# A fitted model's guesses for known or invented materials (not first-principles results)

amorphous gallium-arsenic-antimony-selenium (18 at.% Ga, 15 at.% As, 14 at.% Sb and 53 at.% Se) by ML-r2SCAN+rVV10 (remark: a learned potential made the glass) → dens. 4.88 g/cc
a-Si-Al-Li-Zn-O (cation ratio Si:Al:Li:Zn = 58:25:9:8) by ML-r2SCAN+rVV10 (remark: a learned potential made the glass) → dens. 2.57 g/cc
nickel-molybdenum-cobalt-phosphorus metallic glass (36 at.% Ni, 32 at.% Mo, 14 at.% Co and 18 at.% P) by ML-DFT (r2SCAN) (remark: a learned potential made the glass) → dens. 8.77 g/cc
a-Ge-B-Ti-O (cation ratio Ge:B:Ti = 75:16:9) by ML-r2SCAN+rVV10 (remark: a learned potential made the glass) → dens. 3.38 g/cc